alpha-Ir2NdSi2; ML-DFT (r2SCAN); unscreened plasma frequency: 4.40 eV
GaFeCuTi (space group Pmmm); ML-DFT (r2SCAN); unscreened plasma frequency: 3.79 eV
Pd3Sc2Ir (space group P4/mmm); ML-DFT (r2SCAN); unscreened plasma frequency: 4.50 eV
Pt3Ba4 (space group I-43d); ML-DFT (r2SCAN); unscreened plasma frequency: 1.90 eV
SrMgAu (space group Fm-3m); ML-r2SCAN, from the Fermi surface; mean plasma frequency: 4.71 eV
PtSrGeSi2 (space group I4mm); ML-DFT (r2SCAN); unscreened plasma frequency: 4.81 eV
ReZnAl3Mn3Hf8 (space group P4/mmm); ML-DFT (r2SCAN); unscreened plasma frequency: 2.44 eV
CdAgP (space group F-43m); ML-DFT (r2SCAN); Drude plasma frequency calculated with r2SCAN: 2.83 eV
Ag3Sr3Cu (space group P63/m); ML-DFT (r2SCAN); unscreened plasma frequency: 3.08 eV
IrNiMg (space group Imma); ML-DFT (r2SCAN); unscreened plasma frequency: 4.46 eV
Rh2AgSc3Ho3 (space group Pnma); ML-r2SCAN, from the Fermi surface; mean plasma frequency: 1.94 eV
Au2Ca5Sb (space group I4/mcm); ML-DFT (r2SCAN); unscreened plasma frequency: 2.17 eV
Cu4Nb7Ti (space group P-62m); ML-DFT (r2SCAN); unscreened plasma frequency: 3.45 eV
Ir2ZnBa (space group R-3m); ML-DFT (r2SCAN); unscreened plasma frequency: 3.32 eV
Y2MgGa3GeRh2 (space group P-4m2); ML-DFT (r2SCAN); unscreened plasma frequency: 4.17 eV
Fe27Ti8Hf16Sb2As4 (space group P-62m); ML-DFT (r2SCAN); unscreened plasma frequency: 1.49 eV